Estimated by a model fitted to DFT

At the surrogate r2SCAN+rVV10 level, Fm-3m Pt(111) on P-31m Li2ZrF6(10-10) (remark: this method failed a lab check: work of separation) shows a work of separation of 0.43 J/m².

At the surrogate r2SCAN+rVV10 level, hexagonal Ti5Si3(0001) deposited on cubic LiZn(111) shows a work of separation of 2.6 J/m².

According to surrogate r2SCAN+rVV10, hexagonal BeO(10-10) deposited on orthorhombic GeS(100) has a work of separation of 0.49 J/m².

According to surrogate r2SCAN+rVV10, Y(0001) on W2C(101) (ζ-Fe2N structure) (remark: this method has passed no lab check, and failed one on pairs that react) has a work of separation of 3.81 J/m².

At the surrogate r2SCAN+rVV10 level, tetragonal Nb21S8(100) deposited on orthorhombic BeSiN2(010) (remark: this method failed a lab check: work of separation) shows a work of separation of 2.42 J/m².

At the surrogate r2SCAN+rVV10 level, cubic YMg(111) deposited on cubic SiC2N4(111) (remark: this method failed a lab check: work of separation) shows a work of separation of 1.84 J/m².

According to surrogate r2SCAN+rVV10, tetragonal BaTiO3(100) deposited on hexagonal MnTe(10-10) has a work of separation of 0.53 J/m².

At the surrogate r2SCAN+rVV10 level, the C(001) (diamond type)–Pd(111) interface (remark: this method failed its lab check) shows a work of separation of 3.75 J/m².

At the surrogate r2SCAN+rVV10 level, rock-salt NdTe(100) deposited on hexagonal HfB2(10-11) shows a work of separation of 1.89 J/m².

According to surrogate r2SCAN+rVV10, tetragonal SnO2(101) deposited on zinc-blende ZnTe(110) has a work of separation of 0.59 J/m².

According to surrogate r2SCAN+rVV10, the B-ended aluminium diboride-type ZrB2(0001)–Cu3Au(111) interface (remark: this method has passed no lab check, and failed one on pairs that react) has a work of separation of 3.55 J/m².

According to surrogate r2SCAN+rVV10, cubic KBr(110) deposited on tetragonal CdZnTe2(100) [zincblende (110)] has a work of separation of 0.49 J/m².

According to surrogate r2SCAN+rVV10, trigonal Ti6O(0001) deposited on hexagonal NaO(10-10) (remark: this method failed a lab check: work of separation) has a work of separation of 4.33 J/m².

According to surrogate r2SCAN+rVV10, Fm-3m PbS(100) on Fm-3m LiI(100) has a work of separation of 0.49 J/m².

According to surrogate r2SCAN+rVV10, cubic LaRu2(111) deposited on trigonal HfTe2(0001) has a work of separation of 1.41 J/m².

According to surrogate r2SCAN+rVV10, Fm-3m Th(100) on I4/mcm W2B(001) has a work of separation of 3.6 J/m².

According to surrogate r2SCAN+rVV10, hexagonal WN(10-10) deposited on cubic KNiF3(100) (remark: this method failed a lab check: work of separation) has a work of separation of 1.14 J/m².

According to surrogate r2SCAN+rVV10, P6/mmm VB2(10-12) on P4/mcc TaTe4(100) has a work of separation of 1.73 J/m².

According to surrogate r2SCAN+rVV10, the anti-CdI2-type Ta2C(01−11)–Be(0001) interface (remark: this method has passed no lab check, and failed one on pairs that react) has a work of separation of 3.69 J/m².

According to surrogate r2SCAN+rVV10, cubic YNiBi(110) deposited on δ-ZnCl2(010) has a work of separation of 1.21 J/m².

At the surrogate r2SCAN+rVV10 level, tetragonal Ba2OTe(001) deposited on rhombohedral GaF3(01-12) shows a work of separation of 0.5 J/m².

According to surrogate r2SCAN+rVV10, rhombohedral NiS(11-20) deposited on trigonal MgO2H2(0001) (remark: this method failed a lab check: work of separation) has a work of separation of 0.39 J/m².

According to surrogate r2SCAN+rVV10, tetragonal FePt(001) deposited on orthorhombic Co2Si(001) has a work of separation of 4.21 J/m².

At the surrogate r2SCAN+rVV10 level, cubic VH2(111) deposited on hexagonal Pt2Ge(10-11) shows a work of separation of 2.28 J/m².